crystal & space group & functional & S-wave velocity VS [km s⁻¹] \\
\hline
Ba2InGa3Ge4 & P-4m2 & ML-r2SCAN & 1.85 \\
BaPtAl6 & P4/mmm & ML-r2SCAN & 3.13 \\
Hf2CrPd & P4/mmm & ML-r2SCAN & 2.11 \\
CaH4Se4O6 & I222 & ML-r2SCAN & 2.11 \\
Li3In(BO3)2 & P21/c & ML-r2SCAN & 3.63 \\
Br3Pt4Ba4 & I-42m & ML-r2SCAN & 1.50 \\
CrPd6Ge & P4/mmm & ML-r2SCAN & 2.14 \\
LaMgAgSi & F-43m & ML-r2SCAN & 2.23 \\
GdCo12B6 & R-3m & ML-r2SCAN & 3.81 \\
ScHfPt2Ru2Si2 & P-4m2 & ML-r2SCAN & 2.47 \\
Y9Si10Tc3Pt3 & Pnma & ML-r2SCAN & 3.25 \\
Ba3Y6Te4S8 & Pca21 & ML-r2SCAN+rVV10 & 2.49 \\
Sc3Y2S & C2/m & ML-r2SCAN+rVV10 & 2.86 \\
Ba7InBi2Pb5O6 & I4/mmm & ML-r2SCAN+rVV10 & 1.74 \\
BiScTe2 & R-3m & ML-r2SCAN & 1.59 \\
TlLiC2H4S2O6 & P21 & ML-r2SCAN & 1.53 \\
Nb2FeSi4 & Amm2 & ML-r2SCAN & 4.57 \\
Ba2Cd3Ag2Sb4Pt3 & P-4m2 & ML-r2SCAN+rVV10 & 1.65 \\
Mg7GaCuAg7 & P4/mmm & ML-r2SCAN & 2.20 \\
Cr8P4S3 & C2/m & ML-r2SCAN & 3.61 \\
TiBiAs3O11 & P21/c & ML-r2SCAN & 2.79 \\
OsCu2Au3 & P4/mmm & ML-r2SCAN & 1.63 \\
LaHf2MgAu2 & P-3m1 & ML-r2SCAN & 1.85 \\
La5In4Ga6Pd20 & Cccm & ML-r2SCAN & 2.03 \\
WMn4Ga3 & P4/mmm & ML-r2SCAN & 2.68 \\
Ho2Pt17C3 & P-4m2 & ML-r2SCAN & 1.77 \\
Ba2Ag4ZnO3 & P-4m2 & ML-r2SCAN & 1.68 \\
CaSr3Ag4 & P4/mmm & ML-r2SCAN & 1.67 \\
CsSbTe2 & P21/c & ML-r2SCAN+rVV10 & 1.159 \\
CrCo3Ni4 & I4/mmm & ML-r2SCAN & 3.43 \\
MnSnF6 & R-3 & ML-r2SCAN+U & 2.22 \\
VAu3 & I4/mmm & ML-r2SCAN & 1.71 \\